# Approximate values from a learned model for possibly hypothetical materials (not simulated directly)

When orthorhombic C₁₆H₁₄CaBi₂O₄ (space group Pnma, #62) is calculated with ML-r2SCAN+rVV10, the Pugh ratio (K/G) is 2.1.
We ran ML-r2SCAN+rVV10 on triclinic Bi₂Au (space group P-1, #2) and found that its Pugh ratio (K/G) is 4.0.
When tetragonal Ru₂Ba₃P₄ (space group I4/mmm, #139) is calculated with ML-r2SCAN meta-GGA, the Pugh ratio (K/G) is 1.9.
When hexagonal Ca₇Sn₃Sb₃Au₂ (space group P6₃mc, #186) is calculated with ML-r2SCAN meta-GGA, the Pugh ratio (K/G) is 1.7.